According to ML-r²SCAN with HSE06 band edges, a nitrogen-on-boron antisite in orthorhombic Ga2BN3 (Imm2) (remark: further charges may be stable) has a (1+/0) CTL above the VBM of 1.63 eV.
At the ML-r2SCAN meta-GGA level, orthorhombic Ga3V2Ta3 (Immm) shows a predicted bandgap of 0.00 eV.
At the ML-r²SCAN+rVV10 level, cubic Pt2Co9Sc4Ca3 (Pm-3m) shows a predicted bandgap of 0.00 eV.
At the ML-r2SCAN meta-GGA level, a Zr3W/HfO2 gate stack (remark: a learned potential made the glass) shows a work of separation with slabs frozen at the interface geometry of 3.54 J/m².
According to an ML model of a dielectric-dependent hybrid + spin-orbit coupling, a β-AlGaO3/β-AlGa0.75In0.25O3 heterostructure grown on β-Ga2O3(−201) (remark: this method failed a lab check) has a CBM of the second layer relative to the first layer of -0.18 eV.
According to ML-r2SCAN meta-GGA, monoclinic RhCdP (P2_1/c) has an enthalpy of formation of -0.48 eV/atom.
According to ML-r2SCAN meta-GGA, Pt on H-terminated diamond(110) has an interface energy E_int of 0.87 J/m².
According to ML-r2SCAN meta-GGA, the 3C-SiC(110)–FeNi3 interface has an interface energy E_int of 2.34 J/m².
At the ML-r2SCAN meta-GGA level, the AlSb(110)–ZrCu5 interface shows an interface energy E_int of 0.61 J/m².
According to ML-r²SCAN+rVV10 with HSE06 band edges, the Al(100)–1L MoTe2 interface (remark: this method failed a lab check) has an n-type barrier height of 0.63 eV.
At the ML-r2SCAN meta-GGA level, Ca3Cu11Si4 (P63/mmc) shows a plasma frequency of 3.67 eV.
According to ML-r2SCAN meta-GGA, amorphous Zr27.8Sr11.9O45.8N14.5 (remark: a learned potential made the glass) has a dielectric constant κ (static) of 20.7.